Rough figures, taken from calculations and perturbed at random.

With exchange and correlation described by approximate r²SCAN, the free energy of segregation to grain boundaries for aluminum containing dissolved phosphorus at 800 kelvin is -0.6 eV.
In the approximate r²SCAN description of H in an hcp Co matrix (T = 550 K), the free energy of segregation to grain boundaries is 0.45 eV.
For iridium containing dissolved sulfur at 650 kelvin, approximate r²SCAN gives the free energy of segregation to grain boundaries as about -1.64 eV.
Within approximate r²SCAN, the free energy of segregation to grain boundaries for Mg in Ru at 550 K comes to about -0.32 eV.
We report the approximate r²SCAN free energy of segregation to grain boundaries for tantalum containing dissolved sodium at 500 kelvin as about -1.23 eV.
The approximate r²SCAN prediction for the free energy of segregation to grain boundaries of iridium containing dissolved indium at 400 kelvin is about -0.83 eV.
For O in Ag at 850 K, approximate r²SCAN gives the free energy of segregation to grain boundaries as about -0.4 eV.
Within the approximate r²SCAN approximation, the free energy of segregation to grain boundaries for Ag in Ir at 850 K takes the value -0.96 eV.
According to approximate r²SCAN, the free energy of segregation to grain boundaries for Tl in Ag at 900 K equals about -0.2 eV.
In the case of Na in W at 850 K, the free energy of segregation to grain boundaries from approximate r²SCAN is about -1.30 eV.
Approximate r²SCAN predicts the free energy of segregation to grain boundaries for K in Ag at 550 K to be -0.9 eV.
The table lists the approximate r²SCAN free energy of segregation to grain boundaries for ruthenium containing dissolved osmium at 400 kelvin as 0.0 eV.
Modelling cobalt containing dissolved carbon at 750 kelvin with approximate r²SCAN, one finds that the free energy of segregation to grain boundaries is about -1.0 eV.
In the case of iridium containing dissolved zinc at 900 kelvin, the free energy of segregation to grain boundaries from approximate r²SCAN is about -0.2 eV.
In this work, the free energy of segregation to grain boundaries for Sb in Ru at 500 K at the approximate r²SCAN level is -0.79 eV.
